Approximate values from a learned model for known or invented materials:

compound & space group & system & method & remark & result \\
\hline
WNi4/β-Ga2O3(010) Schottky contact & - & - & ML-r2SCAN & - & interface energy E_int 2.15 J/m2 \\
Zr2Ti2TcMoO12 & P21/c & - & ML-r²SCAN+U & - & hole eff. mass 6.4 m_0 \\
monoclinic Cl6CsIrSn & #5 & - & ML-r²SCAN+U+rVV10 & - & hole eff. mass 9.0 m_0 \\
amorphous Al73Fe27 oxide & - & - & ML-r²SCAN+rVV10 & a learned potential made the glass & formation energy per atom (E_form) -2.95 eV per atom \\
tetragonal In5Mg2Rh & #123 & (101)-oriented surface & ML-r2SCAN & - & surface energy 0.61 J/m2 \\
monoclinic AsCeLaO2 & #5 & - & ML-r2SCAN & - & predicted bandgap energy 0.55 eV \\
orthorhombic Ba16CaO24Pt7 & #38 & (100)-oriented surface & ML-r2SCAN & - & surface energy 0.58 J/m2 \\
monoclinic H2P2Se7Sr & #15 & (010)-oriented surface, from the bulk band edges & ML-r2SCAN & - & ionization energy 5.83 eV \\
orthorhombic CHf6O & #26 & - & ML-r2SCAN & - & bare plasma frequency ω_pl 2.20 eV \\
Zr6SiSe5 & C2/m & - & ML-r2SCAN & - & bare plasma frequency ω_pl 3.33 eV \\
monoclinic Ca3O5Pd2 & #14 & - & ML-r²SCAN+U & - & formation energy per atom -2.24 eV per atom \\
triclinic Br2Ca3GeO4 & #2 & - & ML-r2SCAN & - & ε_s 10.0 \\